# Predictions of a model fitted to DFT for known or invented materials

CaZrNb$_{8}$Sn$_{8}$ (No. 136) by ML-r2SCAN meta-GGA -> reflectance (λ = 650 nm) 52 %
Ba6Ga9Fe2Si5P12 (P23) by ML-r2SCAN meta-GGA -> interband part of Im ε(ω) at a photon energy of 3 eV 15
orthorhombic BaGeO$_{3}$, antimony-for-germanium substitution, under the most favorable growth conditions for the defect by ML-r2SCAN with HSE06 band edges (remark: further charges may be stable) -> formation energy in the +1 charge state with the Fermi level at the valence band maximum -2.0 eV
MnIrO$_{4}$ (No. 109) by ML-r2SCAN+U -> ⟨ε$_{2}$^inter⟩ (800–2500 nm) 12
hexagonal VB$_{2}$(10-11)/rhombohedral InSe(0001) interface by ML-r2SCAN+rVV10 with HSE06 band edges (remark: this method failed a lab check) -> Schottky barrier Φ$_{p}$ 1.3 eV
Bi$_{2}$MoO$_{5}$Cl$_{2}$ (No. 12) by ML-r2SCAN with spin–orbit coupling -> valence-band spin splitting 0.0 meV
K$_{3}$La$_{3}$HfS$_{8}$ (No. 166) by ML-r2SCAN+rVV10 shifted to the HSE06 gap -> refractive index at 589 nm (E ⊥ c) 2.4
Mg$_{6}$GaBi (No. 12) by ML-r2SCAN meta-GGA (remark: probably metallic, and in good metals electrons carry most of the heat) -> minimum lattice thermal conductivity 0.58 W/(m·K)